La4BeNi13Ge6 (lanthanum beryllium nickel germanide) (No. 123); ML-r2SCAN meta-GGA; ωp,min: 1.83 eV
ScIrNbAg intermetallic (No. 99); ML-r2SCAN meta-GGA; ωp,min: 3.24 eV
La6Mg6InSn6 (P1); ML-r2SCAN meta-GGA; ωp,min: 1.26 eV
Sc9In4Ag6O8 (scandium indium silver oxide) (No. 113); ML-r2SCAN meta-GGA; ωp,min: 0.53 eV
Al8Cd3CuO (aluminum cadmium copper oxide) (No. 139); ML-r2SCAN meta-GGA; ωp,min: 4.48 eV
Ca2LaZn2Ge2 (calcium lanthanum zinc germanide) (No. 166); ML-r2SCAN+rVV10; ωp,min: 1.99 eV
Ba3CrNb2O9 (P-3m1); ML-r2SCAN+U; ωp,min: 1.81 eV
Zn2GaRh6 intermetallic (No. 12); ML-r2SCAN meta-GGA; ωp,min: 2.57 eV
Sr2Zn4SiY3 (No. 115); ML-r2SCAN meta-GGA; ωp,min: 1.35 eV
Zn2Ge6Sn (No. 12); ML-r2SCAN meta-GGA; ωp,min: 1.07 eV
Hf2ScGe6Mo6C3 (No. 166); ML-r2SCAN meta-GGA; ωp,min: 2.19 eV
Mn2ZnMg intermetallic (No. 123); ML-r2SCAN meta-GGA; ωp,min: 3.84 eV